Values estimated by a neural network for real and hypothetical materials (not calculations)

compound & method & minimum atom–atom distance between film and substrate [Å] \\
\hline
gadolinium tantalate (11$\bar{1}$) on a hexagonal molybdenum ditelluride (0001) substrate & ML-r2SCAN+rVV10 & 3.1 \\
yttrium oxyfluoride (0001) on a beryllium oxide (0001)A substrate & ML-r2SCAN+rVV10 & 1.6 \\
CaZn$_2$P$_2$(0001) on an aluminum nitride (10$\bar{1}$0) substrate & ML-r2SCAN+rVV10 & 2.0 \\
aluminum(100) on an indium sulfide (001) substrate & ML-r2SCAN+rVV10 & 2.3 \\